Properties predicted by machine learning for known or invented materials (not first-principles results).

ML-r²SCAN run on Mg4Pt3Au [P4/mmm] finished: bulk modulus = 124 GPa
ML-HSE run on CoP2O6 [C2/m], (001) surface, from the bulk band edges finished: ionization energy = 8.54 eV